Estimated by a model fitted to DFT

ML-predicted DFT-HSE06 gives interstitial Sn (Sn_i) diffusion in tetragonal ZrO2 (doubly positive) a migration barrier of 1.75 eV. ML-estimated DFT-r2SCAN predicts that Sn-vacancy-assisted migration of Sn-site Re in rutile tin(IV) oxide (1- charge state) has a migration barrier of 3.84 eV. ML-DFT-r2SCAN predicts that Va_Ge-mediated Se_Ge diffusion in Ge (doubly negative) has a migration barrier of 1.36 eV. ML-predicted DFT-r2SCAN predicts that interstitial Y (Y_i) diffusion in zircon-type ZrSiO4 (triply positive) has a migration barrier of 0.75 eV. ML-estimated DFT-r2SCAN predicts that Va_C-mediated Co_C diffusion in 4H-SiC (singly positive) has a migration barrier of 4.93 eV. estimated DFT-r2SCAN predicts that W migration by the interstitial mechanism in Al2O3 (C2/m) (θ-phase, charge 0) has a migration barrier of 0.91 eV. surrogate DFT-HSE06 predicts that interstitial Ge (Ge_i) diffusion in zinc-blende BN (doubly positive) has a migration barrier of 2.77 eV. surrogate DFT-r2SCAN predicts that Va_Zr-mediated Pt_Zr diffusion in rock-salt ZrN has a migration barrier of 3.68 eV.